Surrogate-model predictions

formula	symmetry	system	theory	remark	result
rutile SnO2	P42/mnm	C on O's site next to Ca on Sn's site	ML-estimated HSE06	shallow levels aren't counted	position of the +2/0 level above the VBM 2.45 eV
In2O3	Ia-3	Mo(In) diffusing via V(In) carrying total charge -3, bixbyite	surrogate HSE06	-	kinetic barrier to long-range diffusion 2.69 eV